hexagonal PtRuP (#187) by ML-r²SCAN → unscreened plasma frequency 6.0 eV
trigonal WIn2O6 (#150), In on the W site (In_W) by ML-HSE (remark: further charges may be stable) → (0/+1) CTL above the VBM 1.1 eV
monoclinic TiTbO3F (#12) by ML-r²SCAN → bulk modulus B 139 GPa
ML molybdenum disulfide/tungsten(110) by ML-r²SCAN+rVV10 → unrelaxed separation energy per unit area 1.9 J m⁻²
monoclinic HCl4 (#12) by ML-r²SCAN+rVV10 → average electron effective mass 1.7 m_0
tetragonal U8PtSr7Ba16O48 (#87) by ML-r²SCAN → bulk modulus B 102 GPa
Y4NiIr2 (R-3m), (01-12) surface by ML-r²SCAN → γ_surf 1.2 J m⁻²
cubic diterbium trioxide, (111)-oriented surface by ML-r²SCAN → γ_surf 1.1 J m⁻²
Fm-3m Ar(111) on R-3c Al2O3(0001) by ML-r²SCAN+rVV10 (remark: this method failed a lab check) → separation work 0.2 J m⁻²
triclinic Ga7InEr3Sr2 (#2) by ML-r²SCAN → bulk modulus B 59 GPa
rhombohedral Sn6SiO8 (#160) by ML-r²SCAN → isotopically pure average lattice thermal conductivity at room temperature (r2SCAN, BTE) 1.7 W/mK
Ta0.86La0.14O2.36 glass by ML-r²SCAN+rVV10 (remark: a learned potential made the glass) → Young's modulus 87 GPa
Nb2ZrBe3 (P63/mmc), (10-10) surface by ML-r²SCAN → E_ads(O) from r2SCAN -3.3 eV
tetragonal Li2KBN2 (#139), (001)-oriented surface, from the bulk band edges by ML-HSE → ionization energy 2.4 eV
orthorhombic AlSbTeS2 (#36), substitutional F impurity at the Al site (F_Al) by ML-r²SCAN+rVV10 with HSE06 band edges (remark: further charges may be stable) → (0/+1) CTL above the VBM 0.3 eV
rhombohedral Y4S3 (#166), (01-18)-oriented surface by ML-r²SCAN+rVV10 → workfunction 2.6 eV